Estimates for ideal, clean interfaces

At the ML-r²SCAN+rVV10 level, cubic MgAu(110) on a rhombohedral Ba3As2O8(01-12) substrate (remark: this method failed a lab check: work of separation) shows a work per unit area to separate the interface into two free surfaces of 0.98 J m⁻².
At the ML-r²SCAN+rVV10 level, hexagonal NbN(10-10) on a L12-ordered CuAu3(110) substrate shows a work per unit area to separate the interface into two free surfaces of 1.82 J m⁻².
According to ML-r²SCAN+rVV10, trigonal TiSe2(0001) on a triclinic Te3SeO8(001) substrate (remark: this method failed a lab check: work of separation) has a work per unit area to separate the interface into two free surfaces of 0.22 J m⁻².
According to ML-r²SCAN+rVV10, pyrite-type PdAs2(100) on a cubic RbMnF3(100) substrate (remark: this method failed a lab check: work of separation) has a work per unit area to separate the interface into two free surfaces of 0.61 J m⁻².
At the ML-r²SCAN+rVV10 level, hexagonal AuSn(0001) on an orthorhombic SrNb6O16(010) substrate (remark: this method failed a lab check: work of separation) shows a work per unit area to separate the interface into two free surfaces of 0.82 J m⁻².
At the ML-r²SCAN+rVV10 level, trigonal Co2AlSi2(0001) on an orthorhombic Al4CO4(110) substrate (remark: this method failed a lab check: work of separation) shows a work per unit area to separate the interface into two free surfaces of 1.01 J m⁻².
According to ML-r²SCAN+rVV10, the Sb(0001)–polar orthorhombic hafnia-structured ZrO2(110) interface (remark: this method failed a lab check: a work of adhesion's change between two substrates) has a reversible work per unit area to separate the interface into two free surfaces of 0.51 J m⁻².
At the ML-r²SCAN+rVV10 level, tetragonal Ta2B(101) on an orthorhombic MoP2(111) substrate shows a work per unit area to separate the interface into two free surfaces of 4.07 J m⁻².
At the ML-r²SCAN+rVV10 level, trigonal Ta2C(0001) on a body-centered cubic V(111) substrate shows a work per unit area to separate the interface into two free surfaces of 4.76 J m⁻².
At the ML-r²SCAN+rVV10 level, Cu3Au-type NbIr3(110) on a cubic MgAl2O4(110) substrate (remark: this method failed a lab check: work of separation) shows a work per unit area to separate the interface into two free surfaces of 2.13 J m⁻².
According to ML-r²SCAN+rVV10, tetragonal CuGaSe2(110) on a tetragonal Na3PaF8(110) substrate has a work per unit area to separate the interface into two free surfaces of 0.36 J m⁻².
At the ML-r²SCAN+rVV10 level, face-centered cubic Pb(111) on a cubic FeRh(110) substrate shows a work per unit area to separate the interface into two free surfaces of 2.15 J m⁻².
According to ML-r²SCAN+rVV10, Fm-3m VH2(111) on Pm-3m NdB6(111) has a work per unit area to separate the interface into two free surfaces of 2.2 J m⁻².
At the ML-r²SCAN+rVV10 level, tetragonal CoPt(100) on a TaN(11-20) [P-62m] substrate shows a work per unit area to separate the interface into two free surfaces of 2.85 J m⁻².
At the ML-r²SCAN+rVV10 level, P63/mmc Hf(10-10) on Pm-3m NdCd(110) shows a work per unit area to separate the interface into two free surfaces of 2.63 J m⁻².
At the ML-r²SCAN+rVV10 level, hexagonal C(0001) on a rhombohedral KHoS2(10-14) substrate (remark: this method failed a lab check: work of separation) shows a work per unit area to separate the interface into two free surfaces of 0.24 J m⁻².
According to ML-r²SCAN+rVV10, TaN(11-20) [P-6m2] on a cubic NbO(100) substrate has a work per unit area to separate the interface into two free surfaces of 3.71 J m⁻².
At the ML-r²SCAN+rVV10 level, trigonal SrMg2Sb2(0001) on a trigonal Li2CeP2(0001) substrate shows a work per unit area to separate the interface into two free surfaces of 0.64 J m⁻².
According to ML-r²SCAN+rVV10, I4/mmm Sr4As2O(001) on I4/mmm Ca4Bi2O(001) has a work per unit area to separate the interface into two free surfaces of 1.06 J m⁻².
According to ML-r²SCAN+rVV10, monoclinic Zn2V2O7(110) on a tetragonal Bi2O2Se(101) substrate has a work per unit area to separate the interface into two free surfaces of 0.44 J m⁻².
According to ML-r²SCAN+rVV10, the Ni(111)–zinc blende-structured SiC(110) interface (remark: this method failed its lab check) has a reversible work per unit area to separate the interface into two free surfaces of 3.72 J m⁻².
According to ML-r²SCAN+rVV10, rhombohedral PtTe(0001) on a hexagonal PtSb(10-11) substrate has a work per unit area to separate the interface into two free surfaces of 1.09 J m⁻².
At the ML-r²SCAN+rVV10 level, tetragonal ZnGeAs2(100) on a cubic HgF2(100) substrate shows a work per unit area to separate the interface into two free surfaces of 2.01 J m⁻².
According to ML-r²SCAN+rVV10, Pm-3m BaMoO3(110) on Fm-3m CaF2(110) (remark: this method failed a lab check: work of separation) has a work per unit area to separate the interface into two free surfaces of 1.22 J m⁻².
According to ML-r²SCAN+rVV10, the Cu3Au(111)–Sn-terminated CaSnO3(010) interface (remark: this method failed a lab check: a work of adhesion's change between two substrates) has a reversible work per unit area to separate the interface into two free surfaces of 1.44 J m⁻².
According to ML-r²SCAN+rVV10, tetragonal TiAlN2(110) [rock salt (100)] on a NaCl-type ThP(100) substrate has a work per unit area to separate the interface into two free surfaces of 1.18 J m⁻².
According to ML-r²SCAN+rVV10, orthorhombic Ni2Si(101) on an orthorhombic CrB(010) substrate has a work per unit area to separate the interface into two free surfaces of 4.54 J m⁻².
According to ML-r²SCAN+rVV10, rhombohedral AgScO2(01-12) on a cubic GaN(110) substrate has a work per unit area to separate the interface into two free surfaces of 1.67 J m⁻².
At the ML-r²SCAN+rVV10 level, Pm-3m LaZn(110) on P4/nmm ZrS(001) shows a work per unit area to separate the interface into two free surfaces of 1.26 J m⁻².
According to ML-r²SCAN+rVV10, cubic La(100) on a cubic Laves phase NdMg2(111) substrate has a work per unit area to separate the interface into two free surfaces of 1.73 J m⁻².
At the ML-r²SCAN+rVV10 level, tetragonal Sn(100) on a CaCu5-type ThIr5(11-21) substrate shows a work per unit area to separate the interface into two free surfaces of 3.12 J m⁻².
According to ML-r²SCAN+rVV10, rhombohedral RbTbSe2(10-11) on a trirutile-type Bi2MgO6(110) substrate has a work per unit area to separate the interface into two free surfaces of 1.01 J m⁻².